Estimated by a model fitted to DFT

- rhenium (0001) on top of calcium oxide (110) (rock salt type): surrogate r2SCAN+rVV10 (remark: this method failed a lab check: a work of adhesion's change between two substrates) work of interfacial separation per unit area 1.6 J m⁻²
- film of ErMg (111) (Pm3̄m) on Ti₂InN (0001) (P6₃/mmc): surrogate r2SCAN+rVV10 interface separation energy 3.3 J m⁻²
- film of scandium trialuminide (100) (Pm3̄m) on zinc germanium arsenide (100) (I4̄2d): surrogate r2SCAN+rVV10 (remark: this method failed a lab check: work of separation) interface separation energy 1.8 J m⁻²
- Pm-3m TmMg(100) on P6/mmm ScB2(0001): surrogate r2SCAN+rVV10 interface separation energy 4.4 J m⁻²
- film of potassium (100) (Im3̄m) on yttrium scandate (100) (Pnma): surrogate r2SCAN+rVV10 (remark: this method failed a lab check: work of separation) interface separation energy 0.5 J m⁻²
- film of V₂GaC (0001) (P6₃/mmc) on trimolybdenum silicide (100) (Pm3̄n): surrogate r2SCAN+rVV10 interface separation energy 5.2 J m⁻²
- film of Nb₂₁S₈ (110) (I4/m) on AuSn₄ (001) (Ccce): surrogate r2SCAN+rVV10 interface separation energy 3 J m⁻²
- film of TiRe (110) (Pm3̄m) on TaNi₃ (010) (Pmmn): surrogate r2SCAN+rVV10 interface separation energy 5.2 J m⁻²
- film of thorium (111) (Fm3̄m) on Ti₂AlN (0001) (P6₃/mmc): surrogate r2SCAN+rVV10 interface separation energy 3.2 J m⁻²
- film of PtSn (101̄0) (P6₃/mmc) on Cu₃Sn (001) (Pmmn): surrogate r2SCAN+rVV10 interface separation energy 2.3 J m⁻²
- film of potassium tantalate (100) (Pm3̄m) on Ga₂AsP (001) (P4̄m2) [zincblende (100)]: surrogate r2SCAN+rVV10 interface separation energy 1 J m⁻²
- film of RbO (011) (Immm) on BaCu₂O₂ (100) (I4₁/amd): surrogate r2SCAN+rVV10 interface separation energy 0.5 J m⁻²
- P-3m1 TiSe2(0001) on P63/mmc BaAgSb(10-12): surrogate r2SCAN+rVV10 (remark: this method failed a lab check: work of separation) interface separation energy 0.8 J m⁻²
- film of BaCu₂O₂ (001) (I4₁/amd) on strontium hafnate (010) (Pnma): surrogate r2SCAN+rVV10 interface separation energy 2.5 J m⁻²
- film of HgIn (101̄4) (R3̄m) on niobium nitride (101̄0) (P6̄m2): surrogate r2SCAN+rVV10 interface separation energy 1 J m⁻²
- film of dirhodium phosphide (111) (Fm3̄m) on copper aluminum diselenide (101) (I4̄2d): surrogate r2SCAN+rVV10 (remark: this method failed a lab check: work of separation) interface separation energy 1.2 J m⁻²
- film of indium nitride (101̄0) (P6₃mc) on barium hydride (001) (Pnma): surrogate r2SCAN+rVV10 interface separation energy 1.3 J m⁻²
- film of lead telluride (100) (Fm3̄m) on dicalcium silicide (100) (Pnma): surrogate r2SCAN+rVV10 interface separation energy 0.9 J m⁻²
- Fm-3m TaN(100) on I4/mmm KrF2(101): surrogate r2SCAN+rVV10 (remark: this method failed a lab check: work of separation) interface separation energy 5 J m⁻²
- I4/mcm Ta5Si3(110) on I4/mmm VNi3(101): surrogate r2SCAN+rVV10 interface separation energy 5.3 J m⁻²
- P63/mcm Hf5Ge3(0001) on P63/mmc La(0001): surrogate r2SCAN+rVV10 interface separation energy 2.4 J m⁻²
- film of Hf₃Si₂ (111) (P4/mbm) on copper (100) (Fm3̄m): surrogate r2SCAN+rVV10 interface separation energy 3.3 J m⁻²
- film of niobium monoxide (110) (Pm3̄m) on CaPtO₃ (110) (Cmcm): surrogate r2SCAN+rVV10 (remark: this method failed a lab check: work of separation) interface separation energy 3.9 J m⁻²
- film of terbium oxytelluride (103) (I4/mmm) on RbLaSe₂ (0001) (R3̄m): surrogate r2SCAN+rVV10 interface separation energy 0.2 J m⁻²
- Al(111) on ZnGa2O4(001) (spinel structure): surrogate r2SCAN+rVV10 (remark: this method failed a lab check: a work of adhesion's change between two substrates) work of interfacial separation per unit area 1.3 J m⁻²
- film of KNdS₂ (101̄4) (R3̄m) on zinc telluride (110) (F4̄3m): surrogate r2SCAN+rVV10 interface separation energy 0.4 J m⁻²
- film of LaCd (110) (Pm3̄m) on zirconium nitride (100) (Fm3̄m): surrogate r2SCAN+rVV10 interface separation energy 1.8 J m⁻²
- P4/mmm FePt(001) on Pm-3m Ti3InN(100): surrogate r2SCAN+rVV10 interface separation energy 4.7 J m⁻²
- film of lithium iodide (111) (Fm3̄m) on strontium sulfide (100) (Fm3̄m): surrogate r2SCAN+rVV10 interface separation energy 0.5 J m⁻²
- film of YbIn (110) (Pm3̄m) on dysprosium (101̄1) (P6₃/mmc): surrogate r2SCAN+rVV10 interface separation energy 1.9 J m⁻²
- film of yttrium diboride (112̄0) (P6/mmm) on dysprosium chloride (010) (Cmcm): surrogate r2SCAN+rVV10 (remark: this method failed a lab check: work of separation) interface separation energy 0.9 J m⁻²
- P-3m1 Pr2O3(0001) on F-43m AlAs(111)B: surrogate r2SCAN+rVV10 interface separation energy 1.5 J m⁻²